# Learned estimates of DFT results (not simulated directly)

| Compound | Method | Remark | Result |
|---|---|---|---|
| Zn0.375Cd0.625Se/MgS0.4375Se0.5625 on InP(001) | ML-HSE06+SOC | this method failed a lab check | VBO (first layer − the second layer) 1.02 eV |
| a-VYO4/1L WSe2 gate stack | ML-r²SCAN with hybrid band edges | a learned potential made the glass; this method failed a lab check | CBO (insulator − the semiconductor) 0.53 eV |